These calculated values have been blurred a little, so none is exact

Calculations on an Y dopant on a Hf site complexed with a La dopant on a Hf site in monoclinic HfZrO4 (hafnium zirconate) (Pc) (modeled as an ordered alloy) with approximate HSE (remark: the host may rearrange around La_Hf–Y_Hf(+1)) yield a (0/1+) defect level below the bottom of the conduction band of 5.21 eV.
With approximate HSE, we obtain for interstitial O complexed with a Ge dopant on a Ga site in β-gallia an E_bind for Ge_Ga^{•} + O_i^{•} → (Ge_Ga-O_i)^{••} (energy released on pairing) of -0.71 eV.
With approximate HSE, we obtain for a La vacancy complexed with a Zr dopant on a La site in hexagonal lanthanum(III) oxide (P-3m1) an E_bind for Zr_La^{•} + V_La′′′ → (Zr_La-V_La)′′ (energy released on pairing) of 0.52 eV.
Calculations on a Si dopant on a Hf site complexed with a C dopant on an O site in monoclinic hafnium dioxide (P2_1/c) with approximate HSE yield a (2+/3+) defect level below the bottom of the conduction band of 3.1 eV.
With approximate HSE, we obtain for a Si-on-N antisite complexed with a C dopant on a N site in β-trisilicon tetranitride an E_bind for Fermi energy at mid-gap (energy released on pairing) of 2.27 eV.
With approximate HSE, we obtain for a Be dopant on an Al site in sapphire (aluminium oxide) a (1-/0) defect level above the top of the valence band of 1.6 eV.
Calculations on a S dopant on a N site complexed with a Li dopant on a Ga site in wurtzite gallium mononitride with approximate HSE yield an E_bind for Li_Ga^{×} + S_N^{•} → (Li_Ga-S_N)^{•} (energy released on pairing) of 1.46 eV.
Calculations on a vacancy of N next to interstitial H in Si2N2O (Cmc21) with approximate HSE (remark: v_N–H_i can rearrange into a lower defect; v_N can rearrange into a lower defect) yield an E_bind for V_N′ + H_i′ → (V_N-H_i)′′ (energy released on pairing) of 0.55 eV.